Estimates, from a fitted model

Table. ML-estimated energy gap [eV].
AgHf3Cl7, 1.5
AgSi0.41Bi0.59O2, 2.5
Cs2In7Br13, 2.5
Tl2PdSe2, 0.42
RbH2(BrO3)3, 5.2
NaBaS4AgGe, 2.6
Sr2Tl2Ag8Ge2S11, 1.8
Pb0.9Sn0.2Se0.8Te0.1, 0.20
Cs4YbNbSe4S2, 2.0
Cu8SiTe6 (Pmn21, #31), 1.0
CuPtScS4, 0.9
BaSc1.98Y0.02Se4, 1.7
In2NiTe4, 0.61
Re3Te4Cl, 0.9
Cs2MgGe3Te0.5Se7.5, 2.0
CeGaS0.15Se2.85 (P65, #170), 1.8
CuNiF4 (Pnma, #62), 4.0
NaHfKS3, 2.8
Cmce As0.42P0.58, 0.20
Ba1.6Mg0.4YGaTe5, 1.1
P21/c Mg3MoS6, 1.9
RbGe0.5Pb0.5Cl3, 2.9
Cs2KHoCl6, 6.8
CsZrHgSe3, 1.6
Tl0.8In0.83Ge0.17Se2, 1.8
Nd4(GeO4)3, 4.9
VAg(NO4)2, 2.5
Ca8B5O15F, 6.6
Cu(SH)Br, 2.4
HfCoSb0.92As0.08, 0.9
Na1.7Tl0.3CdSn2S6, 2.4
Cs0.8K1.2GeTe4 (P21/c, #14), 1.3